Machine-learning estimates, not calculations

We ran estimated HSE06 on Re occupying one Ga site next to a single Al atom replacing Ga in zinc-blende GaAs and found that its binding energy with pair and constituents neutral is 0.05 eV.